Learned estimates of DFT results.

Ga2PdSc3 (P4/mmm, #123)
functional: ML-r2SCAN meta-GGA
modulus of elasticity: 111 GPa

Be2MoEr3C2 (P3m1, #156)
functional: ML-r2SCAN meta-GGA
solar-weighted absorptance of an optically thick sample: 48.8 %

Mg2Ag2Rh (C2/m, #12)
functional: ML-r2SCAN meta-GGA
ε_2 at 5 eV excluding the intraband (Drude) term: 4.10

amorphous B0.72Al0.16Ti0.12O1.56
functional: ML-r2SCAN+rVV10
remark: a learned potential made the glass
mean cation coordination number: 3.52

Ba2Cd3O9 (P21)
functional: ML-PBEsol+U
largest longitudinal piezoelectric stress constant: 0.42 C/m²

MoTaRbSe4 (Pmm2, #25)
functional: ML-r2SCAN+rVV10
vibrational free energy at 600 K: -168 meV atom⁻¹

CrVP (Ima2, #46)
functional: ML-r2SCAN meta-GGA
width of the hyperbolic frequency range: 0.000 eV

Cu5Al2K4O2F16 (P2_1/c, #14)
functional: ML-r2SCAN meta-GGA
predicted dE_g/d ln V: 0.26 eV